Al6SrRa2F24 (C2/m, monoclinic) by ML-HSE06 -> predicted band gap 9.61 eV
RuTl2KBr8 (P2/m, monoclinic) by ML-r2SCAN+rVV10 -> plasma frequency ωp 1.21 eV
WYV2 (P4/mmm, tetragonal) by ML-r2SCAN -> plasma frequency ωp 3.49 eV
W15PdIn2V2Mn2 (P3m1, trigonal) by ML-r2SCAN -> plasma frequency ωp 3.03 eV
Cd3Mg2Sr (P6/mmm, hexagonal) by ML-r2SCAN -> plasma frequency ωp 5.50 eV
PdMg11Y (Fmm2, orthorhombic) by ML-r2SCAN -> plasma frequency ωp 4.33 eV
UInMn2O6 (R3, rhombohedral) by ML-r2SCAN -> hole eff. mass 6.0 m₀
ZrSb (Fm-3m, cubic) by ML-r2SCAN+rVV10 -> plasma frequency ωp 5.34 eV
Dy2OSeF2 (P63/m, hexagonal) by ML-r2SCAN -> ε_inf 4.46
magnesium-tungsten-silicon metallic glass (71 at.% Mg, 11 at.% W and 18 at.% Si) by ML-r2SCAN (remark: a learned potential made the glass) -> density ρ 3.11 g cm⁻³
ordered AlTe0.5Se0.5 (P63mc, hexagonal) by ML-GW (G0W0@r2SCAN) -> predicted band gap 2.07 eV
single-layer SnO in contact with Au(111) by ML-r2SCAN+rVV10 -> unrelaxed work of adhesion 1.12 J/m²